Rough figures, taken from calculations and perturbed at random.

The Schottky barrier height for electrons obtained with approximate r2SCAN with HSE06 band edges for the ZnSe(001)/V₂AlC interface (remark: this method failed its lab check) is about 0.51 eV.
Method: approximate r²SCAN; property: highest saddle-point energy for solute jumps; structure: diffusion of the Sn_Si-Vac_Si complex in SiC (P6₃mc, #186, 4H, doubly negative, unpaired electrons: 2); value: 1.91 eV.
For diffusion of the Nb_Ni-Vac_Ni complex in NiSi (Pnma, #62, orthorhombic), we find the approximate r²SCAN highest saddle-point energy for solute jumps to be about 1.8 eV.
Modelling the complex formed by a Se atom occupying a S lattice site and a C atom occupying a S lattice site (Se_S–C_S) in 2H-MoS₂ (P6₃/mmc, #194) (remark: C_S–Se_S(-1) has its parts in two layers) with approximate HSE, one finds that the E_CBM - E(0/-) is about 0.4 eV.
Using approximate r²SCAN, we find that the impurity energy at the interface relative to the Ge interior for the GaAs/Ge(110) heterojunction with Na incorporated interstitially at the interface (areal density 1.46 × 10¹⁴ cm⁻²) is -0.15 eV.
For the complex formed by a P vacancy defect and a N atom occupying a P lattice site (Vac_P–N_P) in zincblende GaP (F-43m, #216) (remark: N_P–v_P can rearrange into a lower defect), the approximate HSE metastable E(-/2-) - E_VBM is 1.86 eV.
Result for diffusion of the Pt_Ni-Vac_Ni complex in NiSi (Pnma, #62, orthorhombic), approximate r²SCAN level, highest saddle-point energy for solute jumps: about 2.44 eV.
For a vacancy of O next to a vacancy of Si in alpha-quartz SiO2 (P3221) (remark: a lower state of v_O–v_Si(+2) may be missing; v_O–v_Si(+2) may not be converged), the metastable E_CBM - E(2+/+) at the approximate HSE level of theory is 5.23 eV.
Within approximate HSE06+SOC, the electron Schottky barrier shift Δφ_Bn for As for Si in plane 4 (site 1, with 4 Si as neighbours) at a contact of amorphous Pt0.50Si0.50 on Si, sample 1 comes to -1.3 eV.
Entry for the complex formed by a F interstitial and a Sr atom occupying a Hf lattice site (Fᵢ–Sr_Hf) in monoclinic HfO₂ (P2₁/c, #14) (remark: Sr_Hf–F_i(0) can rearrange into a lower defect; the host may rearrange around Sr_Hf–F_i(0); Sr_Hf–F_i can rearrange into a lower defect; the host may rearrange around Sr_Hf(0); the host may rearrange around F_i(0); F_i can rearrange into a lower defect): approximate HSE binding energy (Sr_Hf⁰ + Fᵢ⁰ ⇌ (Sr_Hf–Fᵢ)⁰, energy released on pairing) = 1.8 eV.
The approximate HSE value of the binding energy (N_C⁺ + N_C⁺ + 2 e⁻ ⇌ (N_C–N_C)⁰, energy released on pairing) for the complex formed by a N atom occupying a C lattice site and a N atom occupying a C lattice site (N_C–N_C) in 4H-SiC is about 0.0 eV.
Entry for diffusion of the Li_Cd-Vac_Cd complex in CdTe (F-43m, #216, zinc-blende, triply negative) (remark: The guest and the vacancy have formal charges of one sign, so they may repel, and be kept together only by the definition): approximate HSE highest saddle-point energy for solute jumps = about 0.48 eV.
Approximate r²SCAN E_seg (relative to bulk In₀.₅Al₀.₅P) for Sb replacing P at the interface between In₀.₅Al₀.₅P and the In₀.₅Ga₀.₅P(001) substrate (areal density 1.55 × 10¹⁴ cm⁻²): -0.2 eV.
Entry for Bi_As or Bi_P at the In₀.₅Ga₀.₅As/InP(001) interface (areal density 1.43 × 10¹⁴ cm⁻²): approximate r²SCAN E_seg (relative to bulk InP) = -0.04 eV.
For a system consisting of Zr on Al's site next to a vacancy of N in wurtzite AlN (P63mc), the approximate HSE E_CBM - E(0/-) is about 0.47 eV.
Our approximate r2SCAN (VASP, relaxed, k points: 4) estimate of the electron Schottky barrier shift Δφ_Bn for In_Si at the a-Ti₀.₅₀(Si,Ge)0.50/Si₀.₅Ge₀.₅ interface (wide sample 1, layer 3, site 1, nearest neighbors: 2 Ge, 2 Si) is about 0.11 eV.
For B on N's site next to a vacancy of N in h-BN (P63/mmc), the approximate HSE binding energy (neutral defects, energy released on pairing) is about 2.4 eV.
